# ML estimates for known or invented materials

Task: estimate the ML-r2SCAN with HSE06's shift result for Al0.49Hf0.31Bi0.2O1.66 glass (remark: a learned potential made the glass; this method failed a lab check).
Answer: estimated Tauc band gap 4.24 eV

Q: What does ML-HSE06 with spin–orbit coupling give for the In0.3125Ga0.6875As0.5625Sb0.4375/InAs interface grown on In0.25Al0.75As(001) (remark: this method failed a lab check)?
A: The conduction band offset (InAs relative to In0.3125Ga0.6875As0.5625Sb0.4375) is -0.51 eV.

Q: What does ML-r²SCAN give for tetragonal In2VTi (P4/mmm)?
A: The shear modulus G is 57 GPa.

Q: What does ML-r²SCAN give for a-Al2O3 covered by crystalline MoNb, with 4.5 O/nm² at the interface (remark: a learned potential made the glass)?
A: The unrelaxed work of separation is 2.03 J/m2.